Estimates, from a fitted model

# ML-estimated Debye temperature θ_D [K]; ML-estimated formation enthalpy [eV atom⁻¹]; ML-estimated volume per atom [Å³]; ML-estimated isotropic shear modulus [gigapascals]; ML-estimated highest phonon frequency [cm⁻¹]
Ta₀.₉₂Ru₁.₀₈: 293, -0.30, 15.69, 80, 213
B₂GeIr₂: 293, -0.28, 11.43, 90, 706
Ni₃Sb₂Se₂: 241, -0.34, 17.84, 31, 271
Ba₃Rh₄Ge₄: 220, -0.74, 23.1, 30, 274
CsLi4PdCl7: 219, -1.8, 22.8, 10, 404
SrCu₂SnSe₄: 218, -0.8, 25.1, 20, 245
LaCo₂B₂C: 492, -0.44, 11.78, 75, 986
tetragonal AgAl₂Ni₇ (I4/mmm): 399, -0.29, 12.02, 68, 342
Ag2SnP2: 215, -0.07, 20.1, 26, 342
HfS₂O₈: 439, -2.1, 11.52, 47, 1295
AgNiPO4: 387, -1.8, 11.27, 38, 1111
DyRu₄Sb₁₂: 262, -0.34, 23.2, 52, 239
SrPtSn₀.₀₉Ge₂.₉₁: 264, -0.62, 20.6, 35, 231
BaEu₂As₂: 208, -1.4, 32.7, 26, 155
Ba5Ni4Pb5: 148, -0.41, 29.9, 16, 184
cubic LaGe₁₂Os₄ (Im3̄): 338, -0.25, 17.43, 70, 290
BaIrSi₃: 340, -0.62, 19.23, 57, 383
PtP: 266, -0.57, 15.71, 58, 447
Cs₀.₆Rb₁.₄: 49.3, -0.03, 97.0, 0.8, 133
Zr₅CoGe₃: 389, -0.9, 18.33, 80, 289
Sr₂NiTe₀.₇₆W₀.₂₄O₆: 408, -2.3, 12.29, 57, 786
CrS₃: 374, -0.63, 17.48, 37, 511
Hf₃Si₂Ge: 387, -0.8, 17.31, 90, 401
MnBi₃Ni: 120, -0.06, 24.3, 13, 190
Fe₀.₀₈Cd₀.₉₂Te₀.₉₆₃: 160, -0.46, 32.6, 14, 170
SrCu2P1.53Sb0.47: 271, -0.63, 18.47, 33, 310
CuGe2: 321, 0.02, 16.94, 39, 246
BaCu2Se2SnTe2: 196, -0.74, 28.4, 18, 229
HoAs₂: 281, -1.1, 21.2, 47, 227
WTe₁.₉C₀.₁: 142, -0.11, 25.4, 20, 379
SnTeNiS: 214, -0.35, 21.9, 22, 312
Sc0.6Mg0.4BRh3: 391, -0.62, 13.30, 90, 549